Crystal  Functional  Energy per unit interface area [J m⁻²]
BAs (110) covered by Zr5Ge3  ML-r2SCAN  0.54